ML-r2SCAN+rVV10 predicts that tetragonal BiNRhSr$_2$ (P4/mmm) has a smallest principal Drude plasma energy ħω_p of 2.0 eV. ML-r2SCAN+rVV10 predicts that orthorhombic BaYZn$_3$ (Cmcm) has a smallest principal Drude plasma energy ħω_p of 1.9 eV. ML-DFT (r2SCAN) gives tetragonal Cd$_3$Hg$_3$In (I4mm) a smallest principal Drude plasma energy ħω_p of 6.8 eV. ML-DFT (r2SCAN) gives orthorhombic NTiY (Pmmn) a smallest principal Drude plasma energy ħω_p of 1.7 eV.